Approximate values from a learned model for materials that may not exist

| compound | space group | theory | surface energy [J/m2] |
|---|---|---|---|
| (0001)-oriented YAu3C3 surface | #194 | ML-r2SCAN | 0.67 |